At the ML-r2SCAN level, Ge1 Hf1 O6 Ti1 [P2$_1$/c] shows a shear modulus of 92 GPa.
According to ML-r2SCAN, Mg2 N1 O1 Y6(111) [Fm-3m] has a vacuum work function of 3.8 eV.
At the ML-r2SCAN level, LaSi2P6 [Cmc21] shows a static k value of 15.
At the ML-r2SCAN level, a neutral Ag vacancy in Zn12Fe2AgPd9 [I4mm] (Ag-rich) shows an E$_f$ of 0.5 eV.
According to ML-r²SCAN+rVV10 with HSE06 band edges, Fm-3m Al(100) on I-4 Cu2ZnSnSe4(001) (remark: this method failed a lab check) has a φ$_{Bn}$ of 0.0 eV.
At the ML-r²SCAN, quasi-harmonic to first order level, Co4Si9Ge9Rh4 [P4/mmm] shows a r2SCAN-calculated average linear thermal expansivity at T = 300 K of 10 ppm/K.
At the ML-r²SCAN+rVV10 with HSE06 band edges level, a cubic VN(100)/orthorhombic ZnGeN$_2$(120) Schottky contact (remark: this method failed a lab check) shows a φ$_{Bn}$ of 1.2 eV.
According to ML-HSE06 with spin–orbit coupling, the interface of Hg$_x$Zn$_{1-x}$Te (x = 0.625) with Hg$_x$Cd$_{1-x}$Te (x = 0.4375) (substrate: CdTe(001)) (remark: this method failed a lab check) has a conduction band step from Hg$_{0.625}$Zn$_{0.375}$Te to Hg$_{0.4375}$Cd$_{0.5625}$Te of 0.1 eV.
According to ML-r2SCAN, the (110) surface of LaMgCoPt [F-43m] has a vacuum work function of 3.1 eV.
At the ML-r2SCAN level, CaCd9In2Ag2Te16S6 [P21] shows a r2SCAN high-frequency relative permittivity of 8.
According to ML-r2SCAN, Al2 Ba3 Ge4 [P31m] has a formation enthalpy of -0.6 eV/atom.
At the ML-r²SCAN with HSE06's shift level, melt-quenched amorphous Sn$_{60}$Te$_{40}$ (remark: a learned potential made the glass; this method failed a lab check) shows a predicted optical band gap (Tauc) of 0.3 eV.
According to ML-r²SCAN+rVV10, γ′-Cu$_3$Al(021) on top of trigonal HfSe$_2$(0001) (remark: this method failed a lab check) has an ideal work of separation (W$_{sep}$) of 0.6 J m-2.
At the ML-r²SCAN, from the Fermi surface level, Mg2 Pd2 Zr1 [Cmmm] shows a mean plasma energy ħω_p of 5.3 eV.
According to ML-r2SCAN, Bi1 Ga1 O3 [Pnma] has a conduction-band effective mass of 0.6 m_e.
At the ML-r2SCAN level, the (001) surface of Sr2MgRh2 [Immm] shows a vacuum work function of 2.0 eV.
At the ML-r2SCAN level, Co2 Fe1 Gd2 Mn1 Si4 [P2] shows a K$_0$ of 126 GPa.
At the ML-r²SCAN with HSE06 band edges level, the Ir$_2$Si/Cd$_2$SeTe(001) interface (remark: this method failed a lab check) shows a φ$_{Bn}$ of 0.2 eV.
According to ML-r²SCAN+rVV10 with HSE06 band edges, Ir(001) on CaO(110) (rock salt structure) has a φ$_{Bn}$ of 2.5 eV.
At the ML-r2SCAN level, Fe9 Pt1 Sn4 [I4/mcm] shows a formation enthalpy of 0.1 eV/atom.
According to ML-r²SCAN+rVV10, F2 Hf1 O4 Y2 [P-3m1] has a shear modulus of 78 GPa.
According to ML-HSE06 with spin–orbit coupling, Hg0.5625Zn0.375Mg0.0625S0.625Se0.125Te0.25/Zn0.75Cd0.25S0.375Te0.625 on GaAs(110) (remark: this method failed a lab check) has a conduction band step from Hg$_{0.5625}$Zn$_{0.375}$Mg$_{0.0625}$S$_{0.625}$Se$_{0.125}$Te$_{0.25}$ to Zn$_{0.75}$Cd$_{0.25}$S$_{0.375}$Te$_{0.625}$ of 1.0 eV.
At the ML-r²SCAN+rVV10 with HSE06 band edges level, an orthorhombic AuSn$_4$(001)/orthorhombic SrCaSn(100) Schottky contact (remark: this method failed a lab check) shows a φ$_{Bn}$ of 0.4 eV.
At the ML-r²SCAN+rVV10 level, C$_{14}$H$_{16}$CuGe$_2$O$_6$ [P2$_1$/c] shows a formation enthalpy of -0.4 eV/atom.